Machine-learning estimates, not calculations

Formula, Functional, Remark, Result
TiSi(001)/Nb(110) stack, ML-predicted r2SCAN+rVV10, -, separation work 3.62 J/m2
CuPd(110)/polar orthorhombic hafnia-structured HfO2(210), ML-predicted r2SCAN+rVV10, this method failed a lab check: a work of adhesion's change between two substrates, ideal work of separation (W_sep) 1.34 J/m2
ScSi(111)/SrMg2Sb2(0001) stack, ML-predicted r2SCAN+rVV10, this method failed a lab check: work of separation, separation work 1.08 J/m2
Im-3m Na(110) on Cmcm LaRh(010), ML-predicted r2SCAN+rVV10, -, separation work 0.65 J/m2
C2/m Ni3Sn4(20-1) on Cmcm HfTe5(010), ML-predicted r2SCAN+rVV10, -, separation work 0.74 J/m2
Zr(0001)/Hf2Si(211) stack, ML-predicted r2SCAN+rVV10, -, separation work 3.76 J/m2
RuAl(100)/TiW(100) [bcc (100)] stack, ML-predicted r2SCAN+rVV10, -, separation work 5.9 J/m2
PdTe(10-10)/Ca3SnO(110) stack, ML-predicted r2SCAN+rVV10, this method failed a lab check: work of separation, separation work 1.33 J/m2
P2/c InNbO4(010) on I-42d AgInS2(110), ML-predicted r2SCAN+rVV10, -, separation work 0.55 J/m2
ZrW2(100)/monoclinic BiVO4(010) stack, ML-predicted r2SCAN+rVV10, this method failed a lab check: work of separation, separation work 2.57 J/m2
HfTe2(0001)/Nb6C5(021) stack, ML-predicted r2SCAN+rVV10, -, separation work 1.14 J/m2
V2GaC(10-10)/Ba2ZnBi2(110) stack, ML-predicted r2SCAN+rVV10, this method failed a lab check: work of separation, separation work 0.84 J/m2